## glassy Si0.69B0.31O1.123N0.481
ML-r2SCAN+rVV10 results
remark: a learned potential made the glass
tensile modulus: 90 GPa

## melt-quenched amorphous W98B2 (ρ = 3.084 g/cm³)
ML-r2SCAN+rVV10 results
remark: a learned potential made the glass
tensile modulus: 430 GPa

## glassy Si0.96Ba0.04O0.94N0.68
ML-r2SCAN+rVV10 results
remark: a learned potential made the glass
tensile modulus: 131 GPa

## amorphous Fe63Nb17Zr20
ML-r2SCAN results
remark: a learned potential made the glass; the modulus is about 15% above a fully relaxed glass's
tensile modulus: 112 GPa

## amorphous Ta64Zr28B8
ML-r2SCAN results
remark: a learned potential made the glass; the modulus is about 15% above a fully relaxed glass's
tensile modulus: 112 GPa

## amorphous Si59Sr34Al7 oxide
ML-r2SCAN+rVV10 results
remark: a learned potential made the glass
tensile modulus: 64 GPa

## glassy 25.2In2O3-23Ga2O3-29.6ZnO-22.2SnO2 (mol%)
ML-r2SCAN+rVV10 results
remark: a learned potential made the glass
tensile modulus: 111 GPa

## amorphous C79Si10O11 at 2.537 g/cm³
ML-r2SCAN+rVV10 results
remark: a learned potential made the glass
tensile modulus: 260 GPa

## glassy Ge20Ga26Te54
ML-r2SCAN+rVV10 results
remark: a learned potential made the glass
tensile modulus: 30.7 GPa

## glassy 68HfO2-24SiO2-8BaO (mol%)
ML-r2SCAN+rVV10 results
remark: a learned potential made the glass
tensile modulus: 109 GPa

## glassy 69Nb2O5-31Ta2O5 (mol%)
ML-r2SCAN+rVV10 results
remark: a learned potential made the glass
tensile modulus: 71 GPa

## amorphous Ti37Fe21Y29P13
ML-r2SCAN results
remark: a learned potential made the glass; the modulus is about 15% above a fully relaxed glass's
tensile modulus: 74 GPa

## glassy Ge24Se50S26
ML-r2SCAN+rVV10 results
remark: a learned potential made the glass
tensile modulus: 12.5 GPa

## glassy 73Ta2O5-14Y2O3-13Lu2O3 (mol%)
ML-r2SCAN+rVV10 results
remark: a learned potential made the glass
tensile modulus: 96 GPa

## glassy Sb15Te63S12Se10
ML-r2SCAN+rVV10 results
remark: a learned potential made the glass
tensile modulus: 19.4 GPa

## glassy Hf0.73Ge0.27O1.825N0.117
ML-r2SCAN+rVV10 results
remark: a learned potential made the glass
tensile modulus: 129 GPa